Within ML-r2SCAN+rVV10 with HSE06 band edges, LiO (101̄2) [P6₃/mmc] deposited on TiO₂ (100) [P4₂/mnm], coincidence cell 2 is found to have a valence offset (film less substrate) of 0.36 eV.
Li₃TaO₄ (001) [C2/c] deposited on Al (110) [Fd3̄m], coincidence cell 3 was studied in ML-r2SCAN+rVV10 with HSE06 band edges, where its valence offset (film less substrate) equals -4.00 eV.
Within ML-r2SCAN+rVV10 with HSE06 band edges, YNiBi (100) [F4̄3m] deposited on Ba₂BiSbO₆ (011̄2) [R3̄] is found to have a valence offset (film less substrate) of 2.11 eV.
Within ML-r2SCAN+rVV10 with HSE06 band edges, Rb₂Te (111) [Fm3̄m] deposited on SnWO₄ (010) [Pnna] is found to have a valence offset (film less substrate) of 0.68 eV.
Within ML-r2SCAN+rVV10 with HSE06 band edges, PdF₄ (100) [Fdd2] deposited on CdS (112̄0) [P6₃mc] is found to have a valence offset (film less substrate) of -1.50 eV.
Within ML-r2SCAN+rVV10 with HSE06 band edges, BaMg₂Bi₂ (101̄1) [P3̄m1] deposited on HfZrO₄ (101) [P1̄] [baddeleyite (-101)] is found to have a valence offset (film less substrate) of 4.41 eV.
BeSe (100) [F4̄3m] deposited on BaWO₄ (112) [I4₁/a] was studied in ML-r2SCAN+rVV10 with HSE06 band edges, where its valence offset (film less substrate) equals 3.62 eV.
Within ML-r2SCAN+rVV10 with HSE06 band edges, CdSnAs₂ (100) [I4̄2d] deposited on BaZnOS (010) [Cmcm] is found to have a valence offset (film less substrate) of 1.85 eV.
Within ML-r2SCAN+rVV10 with HSE06 band edges, I41/a CaZnF4(112) on I-42d CuGaS2(101) is found to have a valence offset (film less substrate) of -4.70 eV.
Al₂O₃ (100) [C2/m] deposited on C (110) [Fd3̄m] was studied in ML-r2SCAN+rVV10 with HSE06 band edges, where its valence offset (film less substrate) equals -1.32 eV.
Within ML-r2SCAN+rVV10 with HSE06 band edges, Pd₃P₂S₈ (0001) [P3̄m1] deposited on Ag₂SeO₄ (001) [Fddd] is found to have a valence offset (film less substrate) of -0.55 eV.
Within ML-r2SCAN+rVV10 with HSE06 band edges, I4/mmm Li2CN2(101) on P-31m SrSb2O6(11-20), fit 3 is found to have a valence offset (film less substrate) of 2.20 eV.
GeS (001) [Pnma] deposited on LiF (100) [Fm3̄m] was studied in ML-r2SCAN+rVV10 with HSE06 band edges, where its valence offset (film less substrate) equals 4.43 eV.
ZnSe (110) [F4̄3m] deposited on Mg₃Sb₂ (0001) [P3̄m1] was studied in ML-r2SCAN+rVV10 with HSE06 band edges, where its valence offset (film less substrate) equals -1.34 eV.
CaP (101̄0) [P6̄2m] deposited on AgGaS₂ (101) [I4̄2d] was studied in ML-r2SCAN+rVV10 with HSE06 band edges, where its valence offset (film less substrate) equals 1.21 eV.
LaOCl (001) [P4/nmm] deposited on MgB₉N (0001) [R3̄m] was studied in ML-r2SCAN+rVV10 with HSE06 band edges, where its valence offset (film less substrate) equals -2.72 eV.
Pbca HfO2(010) on Fd-3m ZnGa2O4(100) was studied in ML-r2SCAN+rVV10 with HSE06 band edges, where its valence offset (film less substrate) equals 0.11 eV.
InNbO₄ (010) [P2/c] deposited on Bi₂Sn₂O₇ (110) [Fd3̄m] was studied in ML-r2SCAN+rVV10 with HSE06 band edges, where its valence offset (film less substrate) equals -0.50 eV.
Within ML-r2SCAN+rVV10 with HSE06 band edges, P-4m2 InGaSb2(001) [zincblende (100)] on R-3m CuAlO2(01-12) is found to have a valence offset (film less substrate) of 2.19 eV.
Within ML-r2SCAN+rVV10 with HSE06 band edges, I4/mmm Ca4P2O(001) on Pm-3m KZnF3(100) is found to have a valence offset (film less substrate) of 4.44 eV.
CuInSe₂ (110) [I4̄2d] deposited on MoTe₂ (0001) [P6₃/mmc] was studied in ML-r2SCAN+rVV10 with HSE06 band edges, where its valence offset (film less substrate) equals -0.16 eV.
Within ML-r2SCAN+rVV10 with HSE06 band edges, In₂O₃ (110) [Ia3̄] deposited on PbSe (100) [Fm3̄m] is found to have a valence offset (film less substrate) of -2.73 eV.
La₄Ti₃O₁₂ (101̄4) [R3̄] deposited on Bi₂SiO₅ (100) [Cmc2₁] was studied in ML-r2SCAN+rVV10 with HSE06 band edges, where its valence offset (film less substrate) equals 0.00 eV.
Within ML-r2SCAN+rVV10 with HSE06 band edges, SiO₂ (001) [P4₁2₁2] deposited on Ca₃BiN (110) [Pm3̄m] is found to have a valence offset (film less substrate) of -5.21 eV.
Within ML-r2SCAN+rVV10 with HSE06 band edges, I-43m Li3NbO4(100) on P63/mmc MoSe2(0001) is found to have a valence offset (film less substrate) of -1.99 eV.
SnF₄ (001) [I4/mmm] deposited on Si (111) [Fd3̄m] was studied in ML-r2SCAN+rVV10 with HSE06 band edges, where its valence offset (film less substrate) equals -4.80 eV.
Within ML-r2SCAN+rVV10 with HSE06 band edges, AlSb (110) [F4̄3m] deposited on PdSe₂ (001) [Pbca] is found to have a valence offset (film less substrate) of -0.02 eV.
GaO₂H (100) [Pnma] deposited on RuSb₂ (110) [Pnnm] was studied in ML-r2SCAN+rVV10 with HSE06 band edges, where its valence offset (film less substrate) equals -3.66 eV.
InGaAs₂ (100) [P4̄m2] [zincblende (110)] deposited on Na₂Te (111) [Fm3̄m] was studied in ML-r2SCAN+rVV10 with HSE06 band edges, where its valence offset (film less substrate) equals 0.61 eV.
Within ML-r2SCAN+rVV10 with HSE06 band edges, Ca₃SiO (100) [Pnma] deposited on SiO₂ (011̄1) [P3₂21] is found to have a valence offset (film less substrate) of 6.08 eV.
Within ML-r2SCAN+rVV10 with HSE06 band edges, Pm-3m KTaO3(100) on F-43m ZnSe(100) is found to have a valence offset (film less substrate) of -2.47 eV.
Pnma SnS(100) on P-31m SrSb2O6(10-11) was studied in ML-r2SCAN+rVV10 with HSE06 band edges, where its valence offset (film less substrate) equals 3.61 eV.